# Surrogate-model predictions for possibly hypothetical materials

Formula, Symmetry, System, Theory, Remark, Result
FeSb4O12, P1, (1-10) surface, ML-r²SCAN+U, -, surface energy per unit area 1.02 J m-2
Br6K2Se, "P2_1/c, no. 14", -, ML-r²SCAN and r²SCAN+rVV10, -, ε_∞ 4.41
Au2Pd8Se, "Imm2, no. 44", (130) facet, ML-r²SCAN+rVV10, -, surface energy per unit area 1.57 J m-2
AsGa2O8V, "Amm2, no. 38", -, ML-HSE06, -, ε_∞ 3.36
AuN40Si29, "P1, no. 1", -, ML-r2SCAN, -, B_0 225 GPa
Ta7Mo5, Cmmm, (110) surface, "ML-BEEF-vdW, on RPBE's structures", -, "ΔE_ads of S* (DFT, BEEF-vdW) -3.11 eV"
non-crystalline 34.2Y2O3–65.8GeO2 (mol%), -, -, ML-r2SCAN, a learned potential made the glass, ΔE_f -2.91 eV per atom
a-SiO2/a-HfO2 (oxide layer: 75% Ti + 25% La), -, -, ML-r2SCAN, a learned potential made the glass; this method failed a lab check; the HfO2 is largely crystalline, V_th shift -0.219 V
monolayer HfSe2 on HfSiS, -, -, ML-r²SCAN+rVV10, -, work of separation without relaxation 0.27 J m-2
Nb4N5 on Ge(111), -, -, ML-r2SCAN, -, interfacial energy σ 1.58 J m-2
Cu2O13Ti6, "C2/m, no. 12", -, ML-HSEsol, without LO-TO splitting, ω_max(Γ) 894 cm^-1
Ac3CaNa4S8, "P3m1, no. 156", -, ML-HSE06, -, estimated energy gap 0.00 eV